These calculated values have been blurred a little, so none is exact

When Mg on Si's site next to Si on C's site in 4H-SiC (P63mc) is calculated with approximate HSE06 (remark: Mg_Si–Si_C(+4) may not be converged), the pairing energy (positive = bound) for p-type limit, EF = Ev is 4.81 eV.